Estimated by a model fitted to DFT

With ML-predicted r2SCAN+rVV10, we obtain for hexagonal yttrium diboride (10-10) deposited on cubic germanium(100) (remark: this method failed a lab check: work of separation) a work of separation (WoS) of 2.95 J/m².
With ML-predicted r2SCAN+rVV10, we obtain for Fd-3m Bi2Ru2O7(111) on Fm-3m DyH2(111) a work of separation (WoS) of 3.57 J/m².
With ML-predicted r2SCAN+rVV10, we obtain for Pm-3m ZrRu(100) on P-3m1 CaMg2N2(10-11) (remark: this method failed a lab check: work of separation) a work of separation (WoS) of 2.01 J/m².
Calculations on P21/c MoO2(010) on R-3c Ga2O3(0001) with ML-predicted r2SCAN+rVV10 (remark: this method failed a lab check: work of separation) yield a work of separation (WoS) of 0.83 J/m².
Calculations on orthorhombic YGe(010) deposited on cubic silver(111) with ML-predicted r2SCAN+rVV10 yield a work of separation (WoS) of 1.82 J/m².
Calculations on cubic lanthanum monosulfide (100) deposited on monoclinic Pd<sub>7</sub>Se<sub>2</sub>(001) with ML-predicted r2SCAN+rVV10 yield a work of separation (WoS) of 2.37 J/m².
Calculations on R-3m KSmS2(0001) on R-3m YOF(0001) with ML-predicted r2SCAN+rVV10 yield a work of separation (WoS) of 0.19 J/m².
Calculations on tungsten(110) [Pm-3n] deposited on rhombohedral LaSb<sub>5</sub>O<sub>12</sub>(10-14) with ML-predicted r2SCAN+rVV10 (remark: this method failed a lab check: work of separation) yield a work of separation (WoS) of 3.08 J/m².